Values estimated by a neural network for materials that may not exist

When ordered ReSe0.5S1.5 [#2] is calculated with ML-DFT-HSE06, the estimated band gap is 1.6 eV.
We ran an ML model of an optimally tuned hybrid with spin-orbit coupling on MnSi3P5 [P1] and found that its estimated band gap is 0.9 eV.
We ran ML-GW (G0W0 from HSE06) on Na2MgTiSi2 [#115] and found that its estimated band gap is 0.7 eV.
When Cs3KIn3Re2N9 [#12] is calculated with ML-HSEsol, the estimated band gap is 2.9 eV.
We ran ML-DFT-HSE06 on ordered Cs0.5Rb0.5InBr4 [#2] and found that its estimated band gap is 4.1 eV.
When Na2CdSiO4 [Pnma] is calculated with ML-DFT-HSE06, the estimated band gap is 4.1 eV.
When Sr8Co3N8 [#12] is calculated with ML-DFT-HSE06, the estimated band gap is 1.1 eV.
We ran ML-DFT-HSE06 on Au8SnS6 [#33] and found that its estimated band gap is 1.9 eV.